Q: What does ML-DFT (r2SCAN) give for Sc3Al14Zn21Pt in P-42m?
A: The ρ × λ (worst axis) is 33.6 ×10⁻¹⁶ Ω m².

Task: estimate the ML-DFT (r2SCAN) result for EuTiV2CrAg2 in R-3m.
Answer: ρ × λ (worst axis) 41.7 ×10⁻¹⁶ Ω m²

Task: estimate the ML-DFT (r2SCAN) result for MnInAs in P4/nmm.
Answer: ρ × λ (worst axis) 43.0 ×10⁻¹⁶ Ω m²

Q: What does ML-DFT (r2SCAN) give for Sr2Au3Zn4Bi in P-4m2?
A: The ρ × λ (worst axis) is 68 ×10⁻¹⁶ Ω m².

Task: estimate the ML-DFT (r2SCAN) result for Ba2Y3Mn4 in Cmcm.
Answer: ρ × λ (worst axis) 97 ×10⁻¹⁶ Ω m²

Q: What does ML-DFT (r2SCAN) give for YZn2Fe3Ge4 in P-3m1?
A: The ρ × λ (worst axis) is 47.2 ×10⁻¹⁶ Ω m².

Q: What does ML-DFT (r2SCAN) give for Ba2Zn3GaIn4 in I4122?
A: The ρ × λ (worst axis) is 25.0 ×10⁻¹⁶ Ω m².

Task: estimate the ML-r²SCAN+U result for BiFeIrO6 in P-31c.
Answer: ρ × λ (worst axis) 96 ×10⁻¹⁶ Ω m²